Machine-learning estimates, not calculations

surrogate HSE06 hybrid DFT run on orthorhombic HfO2 (hafnium(IV) oxide) (Pca21, orthorhombic), titanium–tin complex (Ti_Hf–Sn_Hf) (remark: shallow levels aren't counted) finished: transition level above valence band (+2/+1) = 0.43 eV
estimated HSE06 hybrid DFT run on alpha-Al2O3 (R-3c), Si on Al's site next to W on Al's site (remark: shallow levels aren't counted) finished: transition level above valence band (+2/+1) = 4.79 eV